Estimated by a model fitted to DFT

Compound & Theory & Remark & Work of separation [J/m²] \\
\hline
tin(110)/ZrPtGe(100) & ML-r²SCAN+rVV10 & - & 2.6 \\
molybdenum phosphide (10-10)/BiCuS2(001) & ML-r²SCAN+rVV10 & this method failed a lab check: work of separation & 0.77 \\
NbIr(110)/Zr2InN(0001) & ML-r²SCAN+rVV10 & - & 5.08 \\
zirconium tritelluride (001)/ε-GaSe(0001) & ML-r²SCAN+rVV10 & this method failed a lab check: work of separation & 0.22 \\
titanium digermanide (010)/FeNi3(111) & ML-r²SCAN+rVV10 & - & 3.31 \\
dimolybdenum carbide (101)/Ti2InN(10-10) & ML-r²SCAN+rVV10 & - & 2.52 \\
VNi3(101)/Ir2Si(001) & ML-r²SCAN+rVV10 & - & 5.62 \\
titanium aluminide (101) on B-terminated ditungsten boride (001) & ML-r²SCAN+rVV10 & this method has passed no lab check, and failed one on pairs that react & 4.37 \\
dititanium nitride (110)/ditungsten boride (101) & ML-r²SCAN+rVV10 & - & 4.78 \\
molybdenum mononitride (10-10)/ditantalum boride (001) & ML-r²SCAN+rVV10 & - & 5.04 \\
FeCo(110)/tetragonal yttrium disilicide (001) & ML-r²SCAN+rVV10 & - & 3.46 \\
TbHg(100)/strontium(10-11) & ML-r²SCAN+rVV10 & - & 1.43 \\
P-6m2 WC(10-10) on Cmcm FeAl6(001) & ML-r²SCAN+rVV10 & - & 3.53 \\
P-4m2 AlGaAs2(001) [zincblende (100)] on F-43m AlAs(100) & ML-r²SCAN+rVV10 & - & 1.86 \\
Hf3AlN(001)/zinc indium selenide (100) & ML-r²SCAN+rVV10 & this method failed a lab check: work of separation & 2.07 \\
Im-3m W(110) on I41/amd Mg2NF(001) & ML-r²SCAN+rVV10 & this method failed a lab check: work of separation & 1.52 \\
trimolybdenum silicide (110)/SrHg(111) & ML-r²SCAN+rVV10 & - & 2.38 \\
niobium phosphide (103)/scandium disilicate (110) & ML-r²SCAN+rVV10 & this method failed a lab check: work of separation & 0.66 \\
Pd16S7(110)/iron(110) & ML-r²SCAN+rVV10 & - & 3.42 \\
P-6m2 TaN(10-10) on Pm-3m KZnF3(100) & ML-r²SCAN+rVV10 & this method failed a lab check: work of separation & 1.32 \\
Nb2AlC(0001)/aluminum nitride (0001)A & ML-r²SCAN+rVV10 & this method failed a lab check: work of separation & 4.35 \\
indium monotelluride (100)/cadmium(10-11) & ML-r²SCAN+rVV10 & - & 0.76 \\
tin(100)/beryllium silicon nitride (100) & ML-r²SCAN+rVV10 & this method failed a lab check: work of separation & 1.51 \\
ruthenium aluminide (110) on lead fluoride (110) & ML-r²SCAN+rVV10 & this method failed a lab check: a work of adhesion's change between two substrates & 0.84 \\